Values estimated by a neural network (not calculations)

[ML-r2SCAN+rVV10 shifted to the HSE06 gap] Cs₃Ca₄NpMo₂S₁₄ (R3̄m, no. 166): refractive index at 589 nm (along c) = 2.63
[ML-r2SCAN+rVV10 shifted to the HSE06 gap] Li₃Ba₃Sb₂As (P6̄2m, no. 189): refractive index at 589 nm (along c) = 3.71
[ML-r2SCAN shifted to the HSE06 gap] CdReO4Cl (C2/m): refractive index at 589 nm (along c) = 1.89
[ML-r2SCAN+U shifted to the HSE06 gap] AlVW₂O₈ (P3̄m1, no. 164): refractive index at 589 nm (along c) = 2.24
[ML-r2SCAN shifted to the HSE06 gap] Zr₂N₂S (Immm, no. 71): refractive index at 589 nm (along c) = 2.62
[ML-r2SCAN+rVV10 shifted to the HSE06 gap] YCuSeS (R-3m): refractive index at 589 nm (along c) = 2.99
[ML-r2SCAN shifted to the HSE06 gap] CsNaTeCl₆ (P312, no. 149): refractive index at 589 nm (along c) = 1.91
[ML-r2SCAN+rVV10 shifted to the HSE06 gap] BaSiAs₂ (I4̄2d, no. 122): refractive index at 589 nm (along c) = 3.50
[ML-r2SCAN+U shifted to the HSE06 gap] V₄Sb₄Mo₃O₂₃ (Pmc2₁, no. 26): refractive index at 589 nm (along c) = 2.47
[ML-r2SCAN shifted to the HSE06 gap] Na₃WO₃N (Pmn2₁, no. 31): refractive index at 589 nm (along c) = 1.78
[ML-r2SCAN shifted to the HSE06 gap] Cs₂Na₆Li₄As₃P (Pmm2, no. 25): refractive index at 589 nm (along c) = 3.10
[ML-r2SCAN shifted to the HSE06 gap] Na₅CaTaP₄ (P1̄, no. 2): refractive index at 589 nm (along c) = 3.10